# Predictions of a model fitted to DFT for known or invented materials

According to ML-DFT (r2SCAN), trigonal BaIrTeO₆ [P312, no. 149] has a longitudinal wave velocity of 4.81 km s⁻¹.
According to ML-DFT (r2SCAN), hexagonal YNiIn [P6̄2m, no. 189] has a longitudinal wave velocity of 4.34 km s⁻¹.
At the ML-DFT (r2SCAN) level, B2MgAu4Al [R-3m] shows a longitudinal wave velocity of 3.78 km s⁻¹.
At the ML-DFT (r2SCAN) level, monoclinic La₃Ir₄Si₂ [C2/m, no. 12] shows a longitudinal wave velocity of 3.86 km s⁻¹.
According to ML-DFT (r2SCAN), triclinic Ga₇HoO₁₂ [P1̄, no. 2] has a longitudinal wave velocity of 6.26 km s⁻¹.
At the ML-DFT (r2SCAN) level, monoclinic Sc₁₀NiPdRh₈ [P2/c, no. 13] shows a longitudinal wave velocity of 5.46 km s⁻¹.
At the ML-DFT (r2SCAN) level, monoclinic Ni₂Zn₃In₂ [C2/m, no. 12] shows a longitudinal wave velocity of 4.30 km s⁻¹.
According to ML-DFT (r2SCAN), monoclinic MnPd₂Te₃ [C2/m, no. 12] has a longitudinal wave velocity of 2.88 km s⁻¹.
According to ML-DFT (r2SCAN), NiAl3 [P63/mmc] has a longitudinal wave velocity of 7.38 km s⁻¹.
According to ML-DFT (r2SCAN), monoclinic Zn₂Cu₂Au₃ [C2/m, no. 12] has a longitudinal wave velocity of 3.62 km s⁻¹.
According to ML-r2SCAN+rVV10, MnCoTe2O2 [R3m] has a longitudinal wave velocity of 3.46 km s⁻¹.
At the ML-DFT (r2SCAN) level, Ca4N2Se [Cmcm] shows a longitudinal wave velocity of 6.11 km s⁻¹.
At the ML-DFT (r2SCAN) level, hexagonal ThAuMg [P6̄2m, no. 189] shows a longitudinal wave velocity of 3.45 km s⁻¹.
According to ML-DFT (r2SCAN), orthorhombic MgSi₂P₃ [Pnnm, no. 58] has a longitudinal wave velocity of 7.36 km s⁻¹.
At the ML-r2SCAN+rVV10 level, monoclinic Bi(AlO₃)(TeO₃) [C2/c, no. 15] shows a longitudinal wave velocity of 5.73 km s⁻¹.
At the ML-DFT (r2SCAN) level, tetragonal Y₂RhHg₂ [I4/m, no. 87] shows a longitudinal wave velocity of 3.42 km s⁻¹.
At the ML-r2SCAN+rVV10 level, monoclinic La₆TiPo₃S₂ [C2/m, no. 12] shows a longitudinal wave velocity of 3.78 km s⁻¹.
At the ML-r2SCAN+rVV10 level, triclinic Pt₂VTe₆ [P1̄, no. 2] shows a longitudinal wave velocity of 2.75 km s⁻¹.
According to ML-DFT (r2SCAN), CaScMn6 [P-6m2] has a longitudinal wave velocity of 4.65 km s⁻¹.
At the ML-DFT (r2SCAN) level, cubic ErAuSn [F4̄3m, no. 216] shows a longitudinal wave velocity of 3.81 km s⁻¹.
At the ML-r2SCAN+rVV10 level, orthorhombic Y₂Ge₂Bi [Cmmm, no. 65] shows a longitudinal wave velocity of 3.64 km s⁻¹.
At the ML-DFT (r2SCAN) level, orthorhombic Co₂Ge (dicobalt germanide) [Pmmn, no. 59] shows a longitudinal wave velocity of 5.54 km s⁻¹.
At the ML-DFT (r2SCAN) level, rhombohedral Mg₃MnIrPt₆Rh [R3m, no. 160] shows a longitudinal wave velocity of 4.54 km s⁻¹.
According to ML-DFT (r2SCAN), tetragonal HfTiNiPt [P4mm, no. 99] has a longitudinal wave velocity of 4.45 km s⁻¹.
At the ML-DFT (r2SCAN) level, Cr4SrGaN2 [P-6m2] shows a longitudinal wave velocity of 5.81 km s⁻¹.
At the ML-DFT (r2SCAN) level, orthorhombic Zr₂TiOs₂Sb₃ [Amm2, no. 38] shows a longitudinal wave velocity of 4.66 km s⁻¹.
According to ML-DFT (r2SCAN), HfZr4C5 [I4/mmm] has a longitudinal wave velocity of 7.83 km s⁻¹.
According to ML-r2SCAN+rVV10, orthorhombic ZnScInSe₃ [Cmcm, no. 63] has a longitudinal wave velocity of 3.39 km s⁻¹.
At the ML-DFT (r2SCAN) level, ScMnRb2 [Cmcm] shows a longitudinal wave velocity of 2.60 km s⁻¹.
At the ML-DFT (r2SCAN) level, IrO(NO3)2 [C2/c] shows a longitudinal wave velocity of 3.32 km s⁻¹.
At the ML-DFT (r2SCAN) level, tetragonal La₂IrPt₃Ge₄ [P4̄m2, no. 115] shows a longitudinal wave velocity of 4.19 km s⁻¹.
At the ML-DFT (r2SCAN) level, cubic Sc₁₂Al₈Zn₂Ni₅Rh₉ [P4̄3m, no. 215] shows a longitudinal wave velocity of 5.67 km s⁻¹.